Neural-network predictions.

Calculations on nitrogen substituting for antimony in TaMgCs3Sb10 (P-1, no. 2) with ML-DD-RSH-CAM (remark: further charges may be stable) yield a (0/-) defect level above the top of the valence band of 1.23 eV.
With ML-r2SCAN+rVV10 with HSE06 band edges, we obtain for a sulfur-on-gallium antisite defect in Ga2TeS2 (I4_1md, no. 109) (remark: further charges may be stable) a (0/-) defect level above the top of the valence band of 1.09 eV.
With ML-HSE06, we obtain for Mg on In's site in AgZn2InTe4 (I-42m) (remark: further charges may be stable) a (0/-) defect level above the top of the valence band of 0.04 eV.
Calculations on a vacancy on the germanium sublattice in GeZrO4 (P2_1, no. 4) with ML-r2SCAN with HSE06 band edges (remark: further charges may be stable) yield a (0/-) defect level above the top of the valence band of 1.97 eV.
Calculations on Cr on W's site in Cr2WO6 (P42/mnm) with ML-DD-RSH-CAM (remark: further charges may be stable) yield a (0/-) defect level above the top of the valence band of 1.20 eV.
With ML-HSE06, we obtain for manganese substituting for tantalum in TaAg7S6 (Pc, no. 7) (remark: further charges may be stable) a (0/-) defect level above the top of the valence band of 0.29 eV.
Calculations on magnesium substituting for bismuth in Bi2CaLi4 (R-3m, no. 166) with ML-DD-RSH-CAM (remark: further charges may be stable) yield a (0/-) defect level above the top of the valence band of 0.41 eV.
With ML-r2SCAN with HSE06 band edges, we obtain for a silver-on-barium antisite defect in AgBaSeF (P4/nmm, no. 129) (remark: further charges may be stable) a (0/-) defect level above the top of the valence band of 0.09 eV.
With ML-DD-RSH-CAM, we obtain for oxygen substituting for chlorine in AlICl6 (P2_1, no. 4) (remark: further charges may be stable) a (0/-) defect level above the top of the valence band of 2.81 eV.
With ML-HSE06, we obtain for potassium substituting for barium in PdLa2BaO5 (P4/mbm, no. 127) (remark: further charges may be stable) a (0/-) defect level above the top of the valence band of 0.40 eV.
With ML-r2SCAN with HSE06 band edges, we obtain for iron substituting for antimony in CaBa2Sb2 (P2_1/c, no. 14) (remark: further charges may be stable) a (0/-) defect level above the top of the valence band of 1.15 eV.
With ML-HSE06, we obtain for germanium substituting for arsenic in Al2Ga2As2O9 (Pbam, no. 55) (remark: further charges may be stable) a (0/-) defect level above the top of the valence band of 2.08 eV.
Calculations on a zinc-on-cesium antisite defect in ZnCsBr3 (P6_3/mmc, no. 194) with ML-HSE06 (remark: further charges may be stable) yield a (0/-) defect level above the top of the valence band of 2.69 eV.
Calculations on a strontium-on-sulfur antisite defect in Sr2As2S5 (Pca2_1, no. 29) with ML-DD-RSH-CAM (remark: further charges may be stable) yield a (0/-) defect level above the top of the valence band of 1.97 eV.
With ML-HSE06, we obtain for Cr on Si's site in Ba5Si2N6 (P212121) (remark: further charges may be stable) a (0/-) defect level above the top of the valence band of 1.99 eV.
Calculations on aluminum substituting for titanium in sodium orthotitanate (Na4TiO4) (P-1, no. 2) with ML-HSE06 (remark: further charges may be stable) yield a (0/-) defect level above the top of the valence band of 1.66 eV.
Calculations on Sc on Ba's site in Ba8Sc7InO20 (Pm) with ML-HSE06 (remark: further charges may be stable) yield a (0/-) defect level above the top of the valence band of 4.09 eV.
Calculations on zinc substituting for sodium in TiNaRb3O4 (P2_1/c, no. 14) with ML-r2SCAN with HSE06 band edges (remark: further charges may be stable) yield a (0/-) defect level above the top of the valence band of 4.67 eV.
With ML-r2SCAN with HSE06 band edges, we obtain for Cu vacancy in La3CuGeSe7 (P63) (remark: further charges may be stable) a (0/-) defect level above the top of the valence band of 0.22 eV.
With ML-HSE06, we obtain for a native sulfur interstitial in Bi4Se3S3 (Pmc2_1, no. 26) (remark: further charges may be stable) a (0/-) defect level above the top of the valence band of 1.35 eV.
With ML-r2SCAN with HSE06 band edges, we obtain for carbon substituting for oxygen in barium titanate (BaTiO3) (R3m, no. 160) (remark: further charges may be stable) a (0/-) defect level above the top of the valence band of 2.61 eV.
Calculations on chromium substituting for indium in InLaSrO4 (Pca2_1, no. 29) with ML-r2SCAN with HSE06 band edges (remark: further charges may be stable) yield a (0/-) defect level above the top of the valence band of 3.98 eV.
Calculations on platinum substituting for carbon in antifluorite dimagnesium carbide with ML-DD-RSH-CAM (remark: further charges may be stable) yield a (0/-) defect level above the top of the valence band of 1.79 eV.
Calculations on silver substituting for germanium in SnMg2GeN4 (Pmn2_1, no. 31) with ML-HSE06 (remark: further charges may be stable) yield a (0/-) defect level above the top of the valence band of 1.48 eV.